Please note that all values here are machine-learned estimates of the indicated method's results, not actual calculations or measurements. Some random noise has been added.

Q: What is the ML-r2SCAN segregation energy (dopant energy at the best interface site minus that inside the semiconductor) for the WGe2 (MoSi2 type)/Si(001) interface with the Mg-on-Si substitution (remark: an idealized interface)? A: -3.1 eV.
In ML-r2SCAN, the dopant segregation energy associated with one Te atom in place of a host Ge atom at the Hf2Si/Ge(001) interface (remark: an idealized interface) is -2.4 eV.
In ML-r2SCAN, the segregation energy per dopant atom associated with a single Mn interstitial at the junction of ZrGe2 and Ge(110) (remark: an idealized interface) is -2.5 eV.
The dopant segregation energy (positive if the dopant prefers the semiconductor interior to every interface site) for Al on a host lattice site at the interface that Si(110) forms with Hf2Au (remark: an idealized interface), according to ML-r2SCAN, is -1.17 eV.
[ML-r2SCAN] The interface segregation energy (referenced to the dopant inside the semiconductor, negative if the best interface site attracts it) for an interface between amorphous Nb0.9Ti0.1O2.45 and SiGe(001) containing an extra Al atom between lattice sites (remark: an idealized interface; a learned potential made the glass) is -5.6 eV.
At the ML-r2SCAN level, the segregation energy (energy change on moving the dopant from inside the semiconductor to its most stable interface site) for substitutional Ga at the boundary between Ge(110) and a film of ErSi (remark: an idealized interface) is -0.58 eV.
